Estimated by a model fitted to DFT

Task: estimate the ML-estimated r2SCAN+rVV10 result for P6/mmm NdGa2(10-12) on Fm-3m ScSe(100).
Answer: W_sep 1.33 J m-2